# Learned estimates of DFT results for real and hypothetical materials (not simulated directly)

| Crystal | Space group | Case | Theory | Remark | Transition level above valence band (0/-1) [eV] |
|---|---|---|---|---|---|
| Ta₂RuPtSn₂ | #122 | Ga on the Sn site (Ga(Sn)) | ML-r2SCAN with HSE06 band edges | further charges may be stable | 0.01 |